compound	symmetry	case	functional	remark	result
Ba₂MoO₅	P6₃/mcm	-	ML-DFT (r2SCAN)	-	static dielectric constant ε0 21.1
Sc₂CuO	Cmcm	-	ML-r²SCAN, from the Fermi surface	-	mean plasma energy ħω_p 3.36 eV
Zr(0001) on YTaO4(010) (M′-fergusonite structure)	-	-	ML-r²SCAN+rVV10 with HSE06 band edges	-	Schottky barrier height for electrons 1.10 eV
Y₃Cr₈Bi₉P₂O₄₃	P4̄2m	-	ML-hybrid DFT (HSE06)	-	estimated bandgap energy 0.76 eV
film of triclinic HZO(001) [baddeleyite (001)] on cubic bismuth stannate (110)	-	-	ML-r²SCAN+rVV10 with HSE06 band edges	-	VBO (HfZrO₄ relative to Bi₂Sn₂O₇) -0.41 eV
Sc3C2O8Br	C2/c	(100) surface	ML-DFT (r2SCAN)	-	specific surface energy 0.46 J m⁻²
YMo₆S₈	R3̄	-	ML-DFT (r2SCAN)	-	enthalpy of formation -1.06 eV per atom
La2AuO4	P21/c	(011) surface	ML-r²SCAN+U	-	specific surface energy 0.81 J m⁻²
Y₇Ga₈Cu₅Pt₂	C2/m	-	ML-DFT (r2SCAN)	-	estimated bandgap energy 0.00 eV
interface of YLu₀.₇₅Ga₀.₂₅O₃ with BiSc₀.₇₅Al₀.₂₅O₃ on LaAlO₃(001)	-	-	an ML model of a dielectric-dependent hybrid + SOC	this method failed a lab check	VBO (YGa₀.₂₅Lu₀.₇₅O₃ relative to BiAl₀.₂₅Sc₀.₇₅O₃) -0.56 eV
HfGe₂Si	Cmcm	-	ML-DFT (r2SCAN)	-	plasma energy ħω_p 3.72 eV
YPtGa₄	Cmcm	-	ML-DFT (r2SCAN)	-	enthalpy of formation -0.70 eV per atom
AgP3O8	Pbca	-	ML-DFT (r2SCAN)	-	effective mass of a hole (m*h) 16.4 mₑ
a-Al₂O₃ with a crystalline TaTi overlayer	-	-	ML-DFT (r2SCAN)	a learned potential made the glass; this method failed a lab check	effective work function (EWF) 3.81 eV
Sr7Mn4O15	P21/c	-	ML-r²SCAN+U	without LO-TO splitting	highest-frequency Γ mode without LO–TO splitting 756 cm⁻¹
tetragonal tungsten bronze Ba₃TiNb₄O₁₅	-	-	ML-DFT (r2SCAN)	-	effective mass of a hole (m*h) 2.54 mₑ
Sr2BiAlO5	Pc	(010) surface	ML-r²SCAN+rVV10	-	valence band maximum below the vacuum level 5.11 eV
interface of germanium with Ga₀.₅Al₀.₅As on GaAs(001)	-	-	ML-HSE06 + SOC	this method failed a lab check	VBO (Ge relative to Al₀.₅Ga₀.₅As) 0.90 eV
Ta₂₁Al₇Ge₃N₄₆	I4₁/amd	-	ML-DFT (r2SCAN)	-	modulus of rigidity 137 GPa
a-HfSiO₄ with a largely disordered BeW overlayer, with 7 interfacial O atoms per nm²	-	-	ML-DFT (r2SCAN)	a learned potential made the glass	W_sep (unrelaxed) 1.43 J m⁻²
Hf3Zn8As8Au3	C2/m	(100) surface	ML-DFT (r2SCAN)	-	work function 4.60 eV
LaPd₂Ge₃	I4/mmm	-	ML-DFT (r2SCAN)	-	enthalpy of formation -0.72 eV per atom
orthorhombic scandium monosilicide (001)/hexagonal molybdenum diselenide (0001) interface	-	-	ML-r²SCAN+rVV10	this method failed a lab check	work per unit area to separate the interface into two free surfaces 0.59 J m⁻²
single-layer zirconium disulfide in contact with yttrium(101̄0)	-	-	ML-r²SCAN+rVV10	-	Wad (unrelaxed) 3.11 J m⁻²